{"compound": "La2Mn3FeGa4", "space_group": "P-4m2, #115", "method": "ML-r2SCAN", "universal anisotropy index A^U": 0.3}
{"compound": "orthorhombic BaMgF4 (010) on an orthorhombic MoO3 (100) substrate", "method": "ML-r²SCAN+rVV10 with HSE06 band edges", "Ec(BaMgF4) - Ec(MoO3) [eV]": 5.7}